# A fitted model's guesses for materials that may not exist (not calculations)

Calculations on Na9Cr2H13 (Pa-3) with ML-r²SCAN yield a bulk resistivity at room temperature of 62 uOhm cm.